compound  symmetry  system  functional  formation enthalpy [eV]
CaZr4S8  Pc  neutral Zr vacancy, Zr-rich  ML-r²SCAN  3.5